Machine-learning estimates for materials that may not exist (not first-principles results)

When Cs3K9Rb4Ag8Bi8 (P21) is calculated with ML-r2SCAN and r2SCAN+rVV10, the electronic polarisability is 85 Å³ per formula unit.
We ran ML-r²SCAN on orthorhombic NiPt3Y4 (Pmm2) and found that its states at Fermi level with spin-orbit coupling is 0.66 per eV per atom.